Rough figures, taken from calculations and perturbed at random.

What does approximate r2SCAN with HSE06 band edges give for the hole barrier height of an InBi/ZnO (000-1) stack (remark: this method failed its lab check)? about 1.95 eV.
Approximate r2SCAN+rVV10 with HSE06 band edges puts the E<sub>c</sub>(TiS<sub>2</sub>) - E<sub>c</sub>(InSe) for the trigonal TiS<sub>2</sub> (0001)/InSe (0001) (P-6m2) heterojunction at about -0.4 eV.
We consider Sn_Al or Sn_Ga at the Al<sub>0.25</sub>Ga<sub>0.75</sub>N/GaN(0001) interface (at a coverage of 2.85 × 10¹⁴ atoms cm⁻²), for which the approximate r2SCAN impurity segregation energy (interface minus bulk GaN) is about 0.05 eV.
The entry for migration of the Ga<sub>C</sub>–Va<sub>C</sub> pair in carbon (C) (Fd-3m, diamond-cubic, q = -2, unpaired electrons: 1) (remark: r2SCAN's barrier changed by -0.39 eV from the smaller supercell to the larger, so it may not be converged in the cell's size) records the approximate HSE06 energy of the highest saddle point for an impurity jump as about 8.34 eV.
The approximate r2SCAN+rVV10 functional places the interfacial work of separation for the FeSi-type CoSi (110)/CuZn (110) interface at 2.41 J m⁻².
The approximate HSE06 number for the binding energy E<sub>b</sub> (neutral pair from neutral constituents, positive means attraction) of Li on Zn's site next to a vacancy of Ga in InGaZnO4 (P2/m, an ordered alloy) (remark: Li_Zn–v_Ga(0) can rearrange into a lower defect; Li_Zn–v_Ga can rearrange into a lower defect; the host may rearrange around v_Ga(0); v_Ga can rearrange into a lower defect) is about 1.13 eV.
The approximate r2SCAN result for the E(d = 3.56 Å) − E(nearest pair) for q = +3 (lowest found) of the Ge<sub>Al</sub>-Va<sub>O</sub> complex in α-alumina (remark: Ge_Al–v_O can rearrange into a lower defect) is about -0.45 eV.
We report the approximate r2SCAN+rVV10 with HSE06 band edges E<sub>v</sub>(Si<sub>3</sub>N<sub>4</sub>) - E<sub>v</sub>(Bi<sub>2</sub>Al<sub>4</sub>O<sub>9</sub>) for P63/m Si3N4(10-10) on Pbam Bi2Al4O9(010) as about 2.2 eV.
The approximate r2SCAN number for the ΔE<sub>seg</sub> (bulk Ge → interface) of substitutional Bi on Ge or Si sites at the Ge/Si<sub>0.25</sub>Ge<sub>0.75</sub>(001) interface (at a coverage of 0.79 × 10¹⁴ atoms cm⁻²) (remark: the alloy is an ordered stand-in) is about -0.04 eV.
With approximate r2SCAN, the ΔG<sub>seg</sub> at grain boundaries for Br in the Ti matrix (T = 750 K) is about -0.94 eV.
The approximate r2SCAN (VASP, relaxed) prediction for the dopant segregation energy referenced to the bulk of the Sn-doped a-Ti<sub>0.50</sub>(Si,Ge)0.50/Si<sub>0.5</sub>Ge<sub>0.5</sub> contact (wide-cell sample 2, dopant on Ge site 8 in plane 5, with 1 Ge and 3 Si neighbors) is about -0.2 eV.
